- amorphous Y₂O₃-SiO₂-Al₂O₃ (molar ratio 42.1:41.3:16.7): ML-r2SCAN meta-GGA (remark: a learned potential made the glass) estimated gap with tail states 4.46 eV
- amorphous SiO₂-Y₂O₃ (molar ratio 98:2): ML-r2SCAN meta-GGA (remark: a learned potential made the glass) estimated gap with tail states 5.22 eV